These calculated values have been blurred a little, so none is exact.

The entry for an InAs1−xPx (x = 0.875)/In0.9375Ga0.0625As0.5P0.5 heterostructure, pseudomorphic on InP(110) records the approximate HSE06+SOC electron barrier from the first layer into the second as about 0.1 eV.
Based on approximate DFT-HSE06, the partition energy (inside Ge less inside Si) for the Ge/Si(001) heterojunction with Li incorporated interstitially at the interface (at a coverage of 1.69 × 10¹⁴ atoms cm⁻²) is estimated at about 0.1 eV.
Using approximate DFT-HSE06, we find that the binding energy (positive if they attract) (v_Si(+1) + O_i(0) → v_Si–O_i(+1)) for a vacancy of Si next to interstitial O in diamond cubic Si (Fd-3m) is about 2.1 eV.
[approximate HSE06+SOC] The hole barrier from the first layer into the second for a CdS1−xSex (x = 0.9375)/GaP1−xSbx (x = 0.9375) heterostructure, pseudomorphic on InAs(110) is -1.34 eV.
What does approximate DFT-HSE06 give for the binding energy (positive if they attract) (between neutral defects) of C on Si's site next to Pt on Si's site in diamond cubic Si (Fd-3m)? 0.6 eV.
Note on a defect pair of a C substitutional on As and a missing Al atom in aluminum arsenide (remark: C_As–v_Al can rearrange into a lower defect; v_Al can rearrange into a lower defect): binding energy (positive if they attract) (Fermi level at mid-gap) with approximate DFT-HSE06 is about -0.69 eV.
Going by approximate DFT-HSE06, the binding energy (positive if they attract) (between neutral defects) for a defect pair of a single vacancy and the H interstitial in germanium should be 1.88 eV.
When C_{i} migration in bixbyite yttrium oxide (charge state -2) is treated with approximate DFT-r2SCAN, the upper bound on the migration barrier (in all three dimensions) is 1.40 eV.
For F as an interstitial at the interface of Al0.25Ga0.75N on GaN(0001) (2.85×10¹⁴ per cm²), approximate DFT-HSE06 gives the partition energy (inside Al0.25Ga0.75N less inside GaN) as -0.15 eV.
For the unrelaxed work of separation for crystalline W3TiN4 on amorphous HfO2 with 4.5 O/nm² between them (remark: a learned potential made the glass), the approximate DFT-r2SCAN value is about 4.18 J/m².
